Machine-learning estimates, not calculations

* fluorite calcium difluoride, N–N defect pair (N_F–N_F): ML-estimated HSE06 (remark: shallow levels aren't counted) (4+/3+) thermodynamic transition level above the valence band edge 1.19 eV
* m-hafnium(IV) oxide, F–Ni defect pair (F_O–Ni_Hf): ML-HSE06 (remark: shallow levels aren't counted) (−/2−) thermodynamic transition level above the valence band edge 4.84 eV
* bixbyite diindium trioxide [Ia-3], diffusion of interstitial Ga, +1 charge state: ML-predicted r2SCAN migration barrier 1.18 eV
* anatase (titanium(IV) oxide), Nb–Ni defect pair (Nb_Ti–Ni_i): surrogate HSE06 (remark: shallow levels aren't counted) (3+/2+) thermodynamic transition level above the valence band edge 2.31 eV